# Values estimated by a neural network (not calculations)

| Crystal | Symmetry | Method | K0 [GPa] |
|---|---|---|---|
| Bi4AlGa3 | P-42m | ML-r²SCAN+rVV10 | 45.1 |
| zirconium dichloride | P1 | ML-r²SCAN+D4 | 31.8 |